Crystal	Space group	Functional	ρλ product along the best axis [×10⁻¹⁶ Ω m²]
La₆P₂SeS₃	C2/m	ML-r2SCAN+rVV10	18.7
Sn₃Pt₄AlBa₂	P3	ML-DFT-r2SCAN	14.6
Co₄YCaAs₄	P4/mmm	ML-DFT-r2SCAN	14.7
Pt₁₂Zn₇Sc₃Y₂	Fmmm	ML-DFT-r2SCAN	13.6
Ga₃IrCu₄La₂	P4̄m2	ML-DFT-r2SCAN	10.4
Cu₂NiSc	Pmmn	ML-DFT-r2SCAN	10.0
Ni₂Pd₂Sc	P4/mbm	ML-DFT-r2SCAN	13.5
Co₅Zn₇Zr₅	P3̄1m	ML-DFT-r2SCAN	18.9